According to ML-r²SCAN+rVV10 with HSE06 band edges, the hexagonal BeO(10-10)/orthorhombic RuAs2(010) heterojunction, coincidence cell 2 has a valence band offset Ev(film) − Ev(substrate) of -2.83 eV.
At the ML-r²SCAN+rVV10 with HSE06 band edges level, Pm-3m RbHgF3(110) on Fd-3m Ge(110) shows a valence band offset Ev(film) − Ev(substrate) of -2.08 eV.
At the ML-r²SCAN+rVV10 with HSE06 band edges level, the orthorhombic SrBi2Ta2O9(100)/rhombohedral BaTiO3(11-20) heterojunction shows a valence band offset Ev(film) − Ev(substrate) of 0.04 eV.
At the ML-r²SCAN+rVV10 with HSE06 band edges level, the antifluorite Na2O(110)/tetragonal ZrO2(100) heterojunction, coincidence cell 2 shows a valence band offset Ev(film) − Ev(substrate) of 0.14 eV.
At the ML-r²SCAN+rVV10 with HSE06 band edges level, F-43m ZnTe(110) on Fm-3m GeTe(100) shows a valence band offset Ev(film) − Ev(substrate) of -0.75 eV.
At the ML-r²SCAN+rVV10 with HSE06 band edges level, the rhombohedral GeSb2Te4(0001)/hexagonal MoTe2(0001) heterojunction, coincidence cell 2 shows a valence band offset Ev(film) − Ev(substrate) of 0.49 eV.
At the ML-r²SCAN+rVV10 with HSE06 band edges level, the rock-salt LiF(100)/tetragonal Cu2HgSiTe4(001) heterojunction shows a valence band offset Ev(film) − Ev(substrate) of -5.18 eV.
At the ML-r²SCAN+rVV10 with HSE06 band edges level, I4/m Ga2Te5(100) on Pm-3m SrZrO3(100) shows a valence band offset Ev(film) − Ev(substrate) of 0.12 eV.
According to ML-r²SCAN+rVV10 with HSE06 band edges, the cubic MgS(100)/tetragonal Cu2ZnGeSe4(001) heterojunction has a valence band offset Ev(film) − Ev(substrate) of -1.52 eV.
According to ML-r²SCAN+rVV10 with HSE06 band edges, the cubic Ge(110)/cubic BaSnO3(100) heterojunction has a valence band offset Ev(film) − Ev(substrate) of 2.87 eV.
According to ML-r²SCAN+rVV10 with HSE06 band edges, the cubic BeS(100)/monoclinic Bi2Se3O10(100) heterojunction has a valence band offset Ev(film) − Ev(substrate) of 1.92 eV.
According to ML-r²SCAN+rVV10 with HSE06 band edges, P42/mnm MgF2(110) on Fddd Sc2S3(001) has a valence band offset Ev(film) − Ev(substrate) of -5.34 eV.
According to ML-r²SCAN+rVV10 with HSE06 band edges, the rhombohedral AgInO2(01-12)/rhombohedral MnTiO3(01-12) heterojunction has a valence band offset Ev(film) − Ev(substrate) of -0.22 eV.
At the ML-r²SCAN+rVV10 with HSE06 band edges level, the Ruddlesden-Popper Ba2ZrS4(001)/cubic AlP(110) heterojunction shows a valence band offset Ev(film) − Ev(substrate) of -0.59 eV.
At the ML-r²SCAN+rVV10 with HSE06 band edges level, the rhombohedral MgCN2(01-12)/rhombohedral AgScO2(01-12) heterojunction shows a valence band offset Ev(film) − Ev(substrate) of -0.20 eV.
At the ML-r²SCAN+rVV10 with HSE06 band edges level, the cubic Y2O3(110)/tetragonal MgF2(100) heterojunction, coincidence cell 2 shows a valence band offset Ev(film) − Ev(substrate) of 3.59 eV.